Formula & Symmetry & Functional & Optical reflectivity R at 550 nm [%] \\
\hline
gold antimonide AuSb & Fm-3m & ML-r²SCAN & 81.7 \\
InSb2Se & R3m & ML-r2SCAN+rVV10 & 53.1 \\
MnNiRhGa intermetallic & F-43m & ML-r²SCAN & 48.7 \\
Ca2Au2In intermetallic & P4/mbm & ML-r²SCAN & 61.1 \\
Hf2Zr2Cu2Pd5 intermetallic & P2/m & ML-r²SCAN & 46.5 \\
barium palladium antimonide Ba3PdSb4 & Immm & ML-r²SCAN & 39.0 \\
Ba2YSn3 & Fmmm & ML-r²SCAN & 44.1 \\
Hf9Ta6Sb10Te5 & P2/m & ML-r²SCAN & 44.1 \\
La4Pd3Zn intermetallic & Pmm2 & ML-r²SCAN & 49.3 \\
ScGaNiAu intermetallic & F-43m & ML-r²SCAN & 51.9 \\
MnSbO4 & I4_1md & ML-r2SCAN+U & 13.2 \\
Ni2CuLa4 intermetallic & I4/mmm & ML-r²SCAN & 54.0 \\
Cu6Ga intermetallic & R-3m & ML-r²SCAN & 67.5 \\
Ba3Sc10In6Bi6Pd9 & P6/mmm & ML-r²SCAN & 49.5 \\
Sr2Au4Ga3Pt intermetallic & P-4m2 & ML-r²SCAN & 65.1 \\
Rh4GaAs & Pmc21 & ML-r²SCAN & 58.7 \\